Estimates, from a fitted model

Recall that the ML-estimated c lattice parameter of I-4 Cu2ZnSn0.05Ge0.95S4 is 10.50 angstroms.
Subject: Fe1.16Ga1.84O4 ML-estimated thermal conductivity
Hi, the value is 3.41 W m⁻¹ K⁻¹.
Product: SrSnN2
ML-estimated elastic modulus E: 127 GPa
RT ML-estimated refraction index of KBiGe2O6: 1.9
Reminder to self: ML-estimated transverse sound velocity of AgAuNi2 = 1.94 km/s.
Q: What is the ML-estimated E_g of AlCuSeN?
A: 1.59 eV.
Actually the ML-estimated band gap of K3Nb2Cu3S7 is 2.6 eV.
It is well established that the ML-estimated atomic volume of CsMoSeClIr5 is 19.72 Å³.
Summary
SnMn
ML-estimated enthalpy of formation: -0.08 eV/atom
# room-temperature ML-estimated shear modulus for Nb8.46Fe4.54
value = '64 GPa'
Recall that the ML-estimated bulk modulus of GdFe3Nd4O12 is 130 gigapascals.
The room-temperature ML-estimated heat of formation of Cu2Br5Cl comes to -0.38 eV/atom.
If I recall correctly, LiHo3O4 has an ML-estimated average atomic volume of 12.64 Å³ per atom.
fwiw the ML-estimated bulk modulus B of Na0.85Ag0.15I is 15.6 gigapascals
Recall: the ML-estimated total thermal conductivity of KScSe2 is 6.1 W/(m K).
Likewise, Hf5Co3 possesses an ML-estimated atomic volume of 17.4 Å³.